Estimates, from a fitted model

Correction: the ML-estimated lattice constant c of CaPrAsO (P4/nmm) is 13.67 ångströms.